Rough figures, taken from calculations and perturbed at random

[approximate HSE06] baddeleyite (ZrO2), O vacancy with H at an interstitial site as its nearest neighbour (remark: the atom fills the vacancy): 0/-1 charge-state transition energy above the VBM = 4.74 eV
[approximate HSE06] wurtzite GaN, As on N's site next to a vacancy of N: (+1/0) level measured from the valence band maximum = 2.39 eV
[approximate HSE06] In0.5Ga0.5As, with In and Ga in alternate (001) planes (the real alloy is mostly random), nearest-neighbour pair of Be on the Ga sublattice and a vacancy left by a missing In atom (remark: Be_Ga–v_In(0) can rearrange into a lower defect; the host may rearrange around Be_Ga–v_In(0); Be_Ga–v_In can rearrange into a lower defect): E(0/-2) − E_VBM = 0.75 eV
[approximate HSE06] germanium, Ga_Ge-Li_i complex: neutral binding energy = 1.24 eV
[approximate HSE06] monoclinic HfO2 (space group P21/c), Mg_Hf-H_i pair: complex binding energy for total charge -1 = 0.55 eV
[approximate r2SCAN] BAs (space group F-43m), S migration by the interstitial mechanism, zinc-blende, charge 0: hopping barrier for long-range diffusion (in all three dimensions) = 0.82 eV
[approximate HSE06] 2H-AlN, complex of an Y_Al substitution and a nitrogen interstitial: neutral complex dissociation energy = -0.03 eV
[approximate HSE06] zinc-blende GaAs, single O atom replacing As immediately neighbouring the Si_As substitutional defect (remark: the host may rearrange around O_As–Si_As(-2)): transition level above valence band (0/-2) = 1.68 eV
[approximate HSE06] crystalline InGaZnO4, with Ga and Zn ordered in rows, interstitially diffusing Cr, q = +3, unpaired electrons: 3 (remark: r2SCAN's barrier changed by +0.41 eV from the smaller supercell to the larger, so it may not be converged in the cell's size): rate-limiting migration barrier (along [0 1 0]) = 1.36 eV
[approximate HSE06] 4H-SiC, P on Si's site next to a vacancy of C: binding energy (positive if they attract) (P_Si(+1) + v_C(-2) → P_Si–v_C(-1)) = 1.84 eV
[approximate HSE06] wurtzite ZnO, Li_Zn substitutional defect directly beside Li at a site normally held by Zn (remark: Li_Zn probably holds its hole too weakly here): binding energy of the pair in charge state -2 = -0.33 eV
[approximate HSE06] monoclinic Ga2O3, 1NN complex of an empty Ga lattice site with Zr on the Ga sublattice (remark: Zr_Ga–v_Ga can rearrange into a lower defect; the host may rearrange around v_Ga(-2); v_Ga can rearrange into a lower defect): binding energy evaluated at mid-gap = 1.73 eV
[approximate HSE06] wurtzite BeO, F_O-F_O complex: binding energy with pair and constituents neutral = 2.36 eV
[approximate HSE06] alpha-Al2O3, nearest-neighbor pair of a Zn_Al substitution and Mg replacing an Al atom: transition level above valence band (+1/0) = 0.73 eV
[approximate HSE06] silicon, Cr interstitial immediately neighbouring the Sn-on-Si substitution: E_B (neutral) = 0.1 eV
[approximate r2SCAN] BN, -3 state of the In_B–V_B complex, zinc-blende: migration enthalpy (in all three dimensions) = 3.34 eV